In place of calculations or measurements, all entries below give a machine-learned model's estimate of what the named method would yield. Some random noise has been added.

Question: For interstitial hydrogen at the interface of Ge(001) with an overlayer of Zr2Si (relaxed from COD 2310931) (remark: an idealized interface), what is the segregation energy (energy change on moving the dopant from inside the semiconductor to its most stable interface site) in ML-estimated r2SCAN? Answer: -1.21 eV.
Within ML-estimated r2SCAN, the relaxed film-substrate work of separation for Au(001) on Ni2B(112) (CuAl2 structure) with chlorine at a dose of 9.4e14 cm^-2 where the two meet (remark: not checked against measurements) comes to 0.57 J/m².
The segregation energy per atom (most stable interface position minus a position inside the semiconductor) that ML-estimated r2SCAN assigns to substitutional boron on the Si site sitting between the Cd (hcp) film and the Si(110) surface (remark: an idealized interface) is -0.45 eV.
The predicted interface segregation energy for an interstitial sodium atom in the interfacial region of ScPt3/Si(111) (remark: an idealized interface), using ML-estimated r2SCAN, is -1.68 eV.
Based on ML-estimated r2SCAN, the segregation energy (energy change on moving the dopant from inside the semiconductor to its most stable interface site) for the Ru_i defect at the interface of SnO2 on Si(001) (remark: an idealized interface; a learned potential made the glass) is estimated at -0.8 eV.
Based on ML-estimated HSE06, the binding energy Eb (energy released on pairing) for neutral defects for a pair made of F in an interstitial position and Zr in an interstitial position (Fᵢ–Zrᵢ) in zircon-type HfSiO₄ is estimated at 6.05 eV.
In this work, the interface segregation energy (lowest-energy interface site minus semiconductor bulk site) for a single nitrogen atom replacing Ge at the Ge(001) face beneath a layer of Ni3Si (remark: an idealized interface) at the ML-estimated r2SCAN level is about -2.4 eV.
In ML-estimated HSE06, the pair binding energy for neutral defects (isolated defects minus complex) associated with Cr on Sn's site next to Si on O's site in rutile SnO2 (P42/mnm) is 0.7 eV.
This section concerns zinc at an interstitial site neighboring titanium at an interstitial site in Si-I, whose Eb (positive = bound) for neutral pair from neutral constituents in ML-estimated HSE06 is 0.8 eV.
This section concerns the Cl_Ge–Nb_i complex in diamond-cubic germanium, whose E_bind (energy cost of separating the pair) for neutral defects in ML-estimated HSE06 is 2.26 eV.
ML-estimated HSE06 predicts the binding energy Eb (neutral defects, > 0 is attractive) for interstitial Co next to interstitial H in wurtzite BeO (P63mc) to be 1.03 eV.
The ML-estimated HSE06 number for the association energy for neutral defects (isolated defects minus complex) of the Ag–C complex (Ag_In–C_As) in CuAu-I ordered GaInAs₂ (an ordered alloy) is -0.3 eV.
For reference, the ML-estimated HSE06 binding energy Eb (neutral defects, isolated defects minus complex) for Ni on Si's site next to P on Si's site in diamond cubic Si (Fd-3m) is 2.0 eV.
For a Si–C defect pair (SiO–CO) in ceria (CeO2), we find the ML-estimated HSE06 complex binding energy (positive if bound) for neutral pair from neutral constituents to be 2.35 eV.
The ML-estimated HSE06 data give the binding energy of the complex (neutral pair from neutral constituents, energy released on pairing) for strontium replacing lanthanum complexed with carbon in an interstitial position (Sr<sub>La</sub>–C<sub>i</sub>) in A-La<sub>2</sub>O<sub>3</sub> as 1.87 eV.
The entry for the iron interstitial next to a substitutional tellurium atom in Si-I records the ML-estimated HSE06 pairing energy (positive if bound) for neutral pair from neutral constituents as about 0.7 eV.
For diamond cubic Si (Fd-3m, #227) containing a single copper interstitial attached to a vacancy decorated with four Al on adjacent substitutional sites (remark: all defects neutral), the stepwise interstitial binding energy expected from ML-estimated HSE06 is 2.0 eV.
With ML-estimated HSE06, the pairing energy (energy released on pairing) for neutral pair from neutral constituents for the Mo(i)–N(O) complex in rutile stannic oxide is 3.9 eV.
